# A fitted model's guesses for known or invented materials (not calculations)

With ML-r²SCAN, we obtain for AuZn5 in Cm a cell volume per atom of 14.6 Å3/atom.
Calculations on monoclinic C$_{4}$Na$_{2}$Ni in C2/m with ML-HSE06 yield a cell volume per atom of 14.5 Å3/atom.
With ML-r²SCAN+rVV10, we obtain for rhombohedral Ca$_{3}$MgTe$_{8}$Y$_{3}$ in R$\bar{3}$m a cell volume per atom of 32.0 Å3/atom.
With ML-r²SCAN+rVV10, we obtain for monoclinic C$_{2}$HAg$_{2}$ClN$_{2}$S$_{2}$ in P2$_{1}$/c a cell volume per atom of 16.6 Å3/atom.
Calculations on triclinic MgPtSr$_{13}$ in P$\bar{1}$ with ML-r²SCAN yield a cell volume per atom of 49.0 Å3/atom.
Calculations on rhombohedral Cs$_{2}$I$_{6}$O$_{18}$Pd in R$\bar{3}$ with ML-r²SCANh yield a cell volume per atom of 17.3 Å3/atom.
Calculations on orthorhombic AgInO$_{4}$Pd in Imma with ML-r²SCAN yield a cell volume per atom of 13.1 Å3/atom.
Calculations on tetragonal Ag$_{4}$As$_{3}$Ba$_{2}$Sb in P$\bar{4}$m2 with ML-r²SCAN yield a cell volume per atom of 24.2 Å3/atom.
With ML-r²SCAN0, we obtain for Rb15Ca16NiRu16Br32 in Cm a cell volume per atom of 31.4 Å3/atom.
Calculations on Ga17BiW3Se6N10O6 in I4/mmm with ML-PBEsol yield a cell volume per atom of 14.8 Å3/atom.
With ML-r²SCANh, we obtain for cubic I$_{8}$K$_{6}$Pb in Fm$\bar{3}$m a cell volume per atom of 46.0 Å3/atom.
With ML-r²SCAN, we obtain for hexagonal AcGa$_{6}$Ni$_{2}$ in P6/mmm a cell volume per atom of 17.5 Å3/atom.
With ML-r²SCAN, we obtain for Zr8Mn21NbSi2B14 in C2/m a cell volume per atom of 11.7 Å3/atom.
Calculations on tetragonal Cu$_{4}$GeLa$_{2}$Ru$_{3}$ in P$\bar{4}$m2 with ML-r²SCAN yield a cell volume per atom of 17.2 Å3/atom.
With ML-HSE06+D3, we obtain for orthorhombic ClHInN in Pmn2$_{1}$ a cell volume per atom of 14.5 Å3/atom.
With ML-r²SCAN+rVV10, we obtain for CsRbMg2Cl6 in Pmn21 a cell volume per atom of 25.9 Å3/atom.
Calculations on orthorhombic B$_{2}$La$_{2}$O$_{4}$Th in Immm with ML-r²SCAN yield a cell volume per atom of 15.1 Å3/atom.
With ML-r²SCANh, we obtain for triclinic Ca$_{7}$Mg$_{8}$O$_{16}$Pd in P1 a cell volume per atom of 11.3 Å3/atom.
Calculations on cubic AuCu$_{8}$Rh$_{5}$ in F$\bar{4}$3m with ML-r²SCAN yield a cell volume per atom of 12.9 Å3/atom.
Calculations on cubic CZr in Fm$\bar{3}$m with ML-r²SCAN yield a cell volume per atom of 13.1 Å3/atom.
Calculations on MgSi2 in Pmma with ML-r²SCAN yield a cell volume per atom of 20.3 Å3/atom.
With ML-r²SCAN, we obtain for hexagonal Ag$_{3}$B$_{10}$Mg$_{2}$ in P6/mmm a cell volume per atom of 9.92 Å3/atom.
With ML-r²SCAN+rVV10, we obtain for tetragonal CO$_{5}$Pb$_{3}$ in P4/nmm a cell volume per atom of 16.0 Å3/atom.
With ML-r²SCAN+rVV10, we obtain for rhombohedral Bi$_{16}$CaSr$_{3}$Ti$_{12}$ in R$\bar{3}$m a cell volume per atom of 26.0 Å3/atom.
With ML-r²SCAN, we obtain for orthorhombic Ga$_{2}$IrLa in Cmcm a cell volume per atom of 20.3 Å3/atom.
Calculations on MgTiAl2O6 in P21/c with ML-r²SCAN+U+rVV10 yield a cell volume per atom of 9.59 Å3/atom.
Calculations on orthorhombic MnO$_{6}$Sb$_{2}$Sr in Pmc2$_{1}$ with ML-r²SCAN yield a cell volume per atom of 14.4 Å3/atom.
With ML-r²SCAN, we obtain for orthorhombic AlInZr in Pmma a cell volume per atom of 20.1 Å3/atom.
With ML-r²SCAN, we obtain for monoclinic Ag$_{2}$O$_{3}$Te in P2$_{1}$/c a cell volume per atom of 15.8 Å3/atom.
With ML-r²SCAN+U, we obtain for monoclinic Mn$_{3}$NaO$_{12}$V$_{4}$ in C2 a cell volume per atom of 10.10 Å3/atom.
Calculations on rhombohedral AlIr$_{7}$K$_{2}$Na$_{2}$Si$_{8}$Zn$_{4}$ in R3m with ML-r²SCAN+rVV10 yield a cell volume per atom of 18.2 Å3/atom.
With ML-r²SCAN, we obtain for tetragonal Cu$_{2}$Ga$_{15}$Pt$_{14}$Sr$_{3}$ in P4/mmm a cell volume per atom of 17.3 Å3/atom.